Surrogate-model predictions for real and hypothetical materials:

| Compound | Symmetry | Case | Method | Remark | Trap level E_t − E_v (0/+) [eV] |
|---|---|---|---|---|---|
| Li₂SrSi | P4̄3m, no. 215 | point defect Mn_{Sr} | ML-r2SCAN with HSE06 band edges | further charges may be stable | 0.10 |
| As₂OS₂ | P1̄, no. 2 | point defect O_{As} | ML-DD-RSH-CAM | further charges may be stable | 0.85 |
| Cu₂ZnGeS₄ | I4̄2m, no. 121 | point defect Cr_{Cu} | ML-DFT-HSE06 | further charges may be stable | 0.84 |
| Mg3MoN4 | Pmn21 | Ti on Mg's site | ML-r2SCAN with HSE06 band edges | further charges may be stable | 3.42 |
| Cd₂TeS | P4̄m2, no. 115 | point defect Teᵢ | ML-r2SCAN+rVV10 with HSE06 band edges | further charges may be stable | 0.39 |
| Ba₆SnNb₄O₁₈ | R3̄m, no. 166 | point defect W_{Nb} | ML-r2SCAN with HSE06 band edges | further charges may be stable | 3.98 |
| Mg3BN3 | P63/mmc | Si on B's site | ML-DD-RSH-CAM | further charges may be stable | 1.18 |
| WMoSe2S2 | P-6m2 | B on S's site | ML-r2SCAN+rVV10 with HSE06 band edges | further charges may be stable | 0.02 |
| TmMoO₄F | C2/m, no. 12 | point defect N_{O} | ML-DD-RSH-CAM | further charges may be stable; 4f levels left out | 3.18 |
| CuBSe2 | Pna21 | V on Cu's site | ML-DFT-HSE06 | further charges may be stable | 1.37 |
| Mg2In2Se5 | P-3m1 | Sn on In's site | ML-DFT-HSE06 | further charges may be stable | 1.12 |
| Al₂MoO₆ | Pbcn, no. 60 | point defect Moᵢ | ML-DFT-HSE06 | further charges may be stable | 2.91 |
| Ga₂AlN₃ | Imm2, no. 44 | point defect O_{N} | ML-r2SCAN with HSE06 band edges | further charges may be stable | 3.71 |
| Ag2GaAlO4 | P-3m1 | Ag on Ga's site | ML-r2SCAN with HSE06 band edges | further charges may be stable | 0.62 |
| CuCdSbSe₃ | P2₁3, no. 198 | point defect Cd_{Cu} | ML-r2SCAN+rVV10 with HSE06 band edges | further charges may be stable | 1.57 |
| Ba₂Y₂S₅ | P2/m, no. 10 | point defect Zr_{Y} | ML-DFT-HSE06 | further charges may be stable | 2.22 |
| HfTiO4 | P2/c | Nb on Ti's site | ML-r2SCAN with HSE06 band edges | further charges may be stable | 3.85 |
| CdInGaTe₄ | I4̄, no. 82 | point defect Ta_{Te} | ML-r2SCAN with HSE06 band edges | further charges may be stable | 0.65 |
| Na3BP2 | P21/c | S on P's site | ML-DFT-HSE06 | further charges may be stable | 1.71 |
| CdZnSe₂ | Cm, no. 8 | point defect Sb_{Cd} | ML-r2SCAN+rVV10 with HSE06 band edges | further charges may be stable | 1.66 |
| LiCa₄InAs₄ | P2₁, no. 4 | point defect v_{As} | ML-DD-RSH-CAM | further charges may be stable | 1.37 |
| GaAlSb₂ | I4̄2d, no. 122 | point defect Si_{Al} | ML-DD-RSH-CAM | further charges may be stable | 1.42 |
| BaLa₂ZnO₅ | I4/mcm, no. 140 | point defect N_{O} | ML-r2SCAN with HSE06 band edges | further charges may be stable | 1.10 |
| Ba₂SiSe₄ | P2₁/m, no. 11 | point defect P_{Si} | ML-r2SCAN+rVV10 with HSE06 band edges | further charges may be stable | 1.82 |
| orthorhombic Ca₂Sn | - | point defect v_{Sn} | ML-r2SCAN with HSE06 band edges | further charges may be stable | 0.32 |
| SrGa₂O₄ | P2₁/c, no. 14 | point defect Cl_{O} | ML-r2SCAN with HSE06 band edges | further charges may be stable | 4.24 |
| CsCuS | Cmcm, no. 63 | point defect S_{Cs} | ML-r2SCAN+rVV10 with HSE06 band edges | further charges may be stable | 0.28 |
| Ag2MgGeS4 | I-4 | N on Ge's site | ML-r2SCAN with HSE06 band edges | further charges may be stable | 1.09 |
| CrNb₈Mo₃O₃₂ | P1, no. 1 | point defect v_{Nb} | ML-DFT-HSE06 | further charges may be stable | 1.15 |
| BaCa₇Se₈ | P6₁22, no. 178 | point defect v_{Se} | ML-r2SCAN with HSE06 band edges | further charges may be stable | 2.51 |
| BaN₈ | P1̄, no. 2 | point defect C_{N} | ML-r2SCAN with HSE06 band edges | further charges may be stable | 0.97 |
| Ba₄In₂Te₂Se₅ | P4/mbm, no. 127 | point defect N_{Te} | ML-r2SCAN+rVV10 with HSE06 band edges | further charges may be stable | 0.32 |